InAs0.9375Sb0.0625/In0.75Al0.25As0.5625Sb0.4375 on GaSb(110) by ML-HSE06+SOC (remark: this method failed a lab check) → hole barrier from the first layer into the second -0.2 eV
zinc telluride/InₓGa₁₋ₓAs (x = 0.4375) heterojunction grown on InSb(110) by ML-HSE06+SOC (remark: this method failed a lab check) → hole barrier from the first layer into the second -0.4 eV
Al₀.₀₆₂₅Ga₀.₉₃₇₅P₀.₁₈₇₅Sb₀.₈₁₂₅/In₀.₁₂₅Al₀.₈₇₅As₀.₁₂₅Sb₀.₈₇₅ heterojunction grown on AlAs₀.₈₇₅Sb₀.₁₂₅(001) by ML-HSE06+SOC (remark: this method failed a lab check) → hole barrier from the first layer into the second 0.2 eV
InₓAl₁₋ₓAs (x = 0.4375)/Al₀.₈₇₅Ga₀.₁₂₅As₀.₈₁₂₅P₀.₁₈₇₅ heterojunction grown on GaAs(110) by ML-HSE06+SOC (remark: this method failed a lab check) → hole barrier from the first layer into the second 0.5 eV
InₓGa₁₋ₓAs (x = 0.5)/InₓAl₁₋ₓP (x = 0.5625) heterojunction grown on GaAs(001) by ML-HSE06+SOC (remark: this method failed a lab check) → hole barrier from the first layer into the second 0.9 eV
In₀.₁₈₇₅Al₀.₀₆₂₅Ga₀.₇₅As/InₓGa₁₋ₓAs (x = 0.3125) heterojunction grown on Al₀.₈₇₅Ga₀.₁₂₅As(001) by ML-HSE06+SOC (remark: this method failed a lab check) → hole barrier from the first layer into the second -0.1 eV
In₀.₀₆₂₅Al₀.₉₃₇₅As₀.₃₁₂₅P₀.₆₈₇₅/InₓGa₁₋ₓAs (x = 0.4375) heterojunction grown on GaP(001) by ML-HSE06+SOC (remark: this method failed a lab check) → hole barrier from the first layer into the second -1.1 eV
InₓAl₁₋ₓAs (x = 0.75)/In₀.₇₅Al₀.₂₅As₀.₇₅Sb₀.₂₅ heterojunction grown on In₀.₅Ga₀.₅As(001) by ML-HSE06+SOC (remark: this method failed a lab check) → hole barrier from the first layer into the second -0.4 eV